Mo (110)/PtCoO2 (11−20) (delafossite type) stack by ML-r²SCAN+rVV10 (remark: this method failed a lab check) → work of separation 3.9 J/m²
Ni (001)/NiGe (011) (MnP type) stack by ML-r²SCAN+rVV10 (remark: this method failed a lab check) → work of separation 3.3 J/m²
Cd (0001)/SrF2 (110) (fluorite type) stack by ML-r²SCAN+rVV10 (remark: this method failed a lab check) → work of separation 0.4 J/m²
NiAl(110) on In2O3(110) (bixbyite structure) by ML-r²SCAN+rVV10 (remark: this method failed a lab check) → work of separation 1.9 J/m²
V (110)/HfN (110) (rock salt type) stack by ML-r²SCAN+rVV10 (remark: this method failed a lab check) → work of separation 4.5 J/m²
NiAl (110)/C-terminated Ti3AlC (001) (antiperovskite type) stack by ML-r²SCAN+rVV10 (remark: this method failed a lab check) → work of separation 3.0 J/m²
Co (0001)/ZnO (10−10) (wurtzite type) stack by ML-r²SCAN+rVV10 (remark: this method failed a lab check) → work of separation 1.8 J/m²
Ce (001)/Al-terminated Ti2AlN (0001) (211 MAX type) stack by ML-r²SCAN+rVV10 (remark: this method failed a lab check) → work of separation 2.6 J/m²
CuAu(101) on BeO(11−20) (wurtzite structure) by ML-r²SCAN+rVV10 (remark: this method failed a lab check) → work of separation 0.6 J/m²
Cr (110)/CeO2 (111) (fluorite type) stack by ML-r²SCAN+rVV10 (remark: this method failed a lab check) → work of separation 2.6 J/m²
Cd (0001)/BaO-terminated BaZrO3 (001) (cubic perovskite type) stack by ML-r²SCAN+rVV10 (remark: this method failed a lab check) → work of separation 0.6 J/m²
TiN (001)/CuAlO2 (01−12) (delafossite type) stack by ML-r²SCAN+rVV10 (remark: this method failed a lab check) → work of separation 1.1 J/m²
Al (111)/ZrO2 (−111) (baddeleyite structure) stack by ML-r²SCAN+rVV10 (remark: this method failed a lab check) → work of separation 1.1 J/m²
Cu (001)/Pd2Si (11−21) (Fe2P type) stack by ML-r²SCAN+rVV10 (remark: this method failed a lab check) → work of separation 3.1 J/m²
Tl (0001)/ZnO (11−20) (wurtzite type) stack by ML-r²SCAN+rVV10 (remark: this method failed a lab check) → work of separation 0.8 J/m²
Mo (110)/Sn-terminated CaSnO3 (010) (orthorhombic perovskite type) stack by ML-r²SCAN+rVV10 (remark: this method failed a lab check) → work of separation 3.1 J/m²
RuAl (110)/Si-terminated Ti3SiC2 (0001) (312 MAX type) stack by ML-r²SCAN+rVV10 (remark: this method failed a lab check) → work of separation 4.2 J/m²
Cr (110)/Ta2Si (112) (CuAl2 type) stack by ML-r²SCAN+rVV10 (remark: this method failed a lab check) → work of separation 4.1 J/m²
Ga(010) on Al-ended Nb2AlC(0001) (211 MAX structure) by ML-r²SCAN+rVV10 (remark: this method failed a lab check) → work of separation 2.4 J/m²
Mo (110)/MgO (001) (rock salt type) stack by ML-r²SCAN+rVV10 (remark: this method failed a lab check) → work of separation 0.9 J/m²
CuPd (110)/NiSi (210) (MnP type) stack by ML-r²SCAN+rVV10 (remark: this method failed a lab check) → work of separation 3.5 J/m²
RuAl (110)/Y2SiO5 (−111) (X2 oxyorthosilicate type) stack by ML-r²SCAN+rVV10 (remark: this method failed a lab check) → work of separation 1.2 J/m²
Ag (111)/BaWO4 (101) (scheelite type) stack by ML-r²SCAN+rVV10 (remark: this method failed a lab check) → work of separation 0.4 J/m²
Cu (111)/Al-terminated Nb2AlC (0001) (211 MAX type) stack by ML-r²SCAN+rVV10 (remark: this method failed a lab check) → work of separation 3.5 J/m²